Approximate values: calculated results with some random noise added.

Checked the approximate DFT-HSE06 metastable transition level ε(2-/3-) measured down from the CBM for the complex formed by a Ga substitutional on Ti and a Mg substitutional on Ti in rutile (titanium dioxide) (remark: sensitive to the host's soft mode) and got about 3.24 eV.
Turning to the complex formed by a Ca substitutional on Al and a Cu interstitial in α-alumina (R-3c), the approximate DFT-HSE06 metastable transition level ε(0/-) measured down from the CBM amounts to 0.08 eV.
Result for C on O's site next to Mo on In's site in bixbyite In2O3 (Ia-3) (remark: a level of C_O–Mo_In may be missing), approximate DFT-HSE06 level, metastable transition level ε(3+/2+) measured down from the CBM: about 0.29 eV.
What does approximate DFT-HSE06 give for the metastable transition level ε(2-/3-) measured down from the CBM of Al on Hf's site next to Sr on Hf's site in HfO2 (Pca21)? 4.7 eV.
For a system consisting of the complex formed by a B substitutional on Be and a B substitutional on Be in bromellite (beryllium oxide), the approximate DFT-HSE06 metastable transition level ε(2-/3-) measured down from the CBM is about 2.0 eV.
In this work, the metastable transition level ε(7+/6+) measured down from the CBM for C on O's site next to Ti on In's site in bixbyite In2O3 (Ia-3) (remark: C_O–Ti_In(+7) has rearranged away from the named sites; the host may rearrange around C_O–Ti_In(+7); C_O–Ti_In(+7) may not be converged) at the approximate DFT-HSE06 level is 0.80 eV.
Our approximate DFT-HSE06 estimate of the metastable transition level ε(-/2-) measured down from the CBM for the complex formed by a Zn substitutional on Al and a Cu interstitial in alpha-alumina (R-3c) (remark: the host may rearrange around Zn_Al–Cu_i(-2); Zn_Al–Cu_i can rearrange into a lower defect) is 0.64 eV.
Note on a vacancy of Sr next to a vacancy of Sr in tetragonal SrTiO3 (I4/mcm) (remark: sensitive to the host's soft mode; the perfect host can distort, which the reference lacks): metastable transition level ε(2-/3-) measured down from the CBM with approximate DFT-HSE06 is about 2.31 eV.
For C on O's site next to Hf on Ga's site in β-Ga2O3 (C2/m), the metastable transition level ε(0/-) measured down from the CBM expected from approximate DFT-HSE06 is 1.04 eV.
In the approximate DFT-HSE06 description of the complex formed by a P substitutional on Si and an O vacancy in zircon-type hafnium silicate, the metastable transition level ε(2-/3-) measured down from the CBM is 1.33 eV.
Checked the approximate DFT-HSE06 metastable transition level ε(2-/3-) measured down from the CBM for the complex formed by a Si substitutional on Hf and a F interstitial in m-hafnium oxide (remark: some electrons of Si_Hf–F_i(-3) may be the host's own; Si_Hf–F_i can rearrange into a lower defect) and got 0.5 eV.
We consider the complex formed by a N substitutional on O and a H interstitial in monoclinic hafnium oxide, for which the approximate DFT-HSE06 metastable transition level ε(-/2-) measured down from the CBM is about 2.40 eV.
If approximate DFT-HSE06 is used for a Ge substitutional on Al in wurtzite aluminum nitride, the resulting metastable transition level ε(+/0) measured down from the CBM is about 0.84 eV.
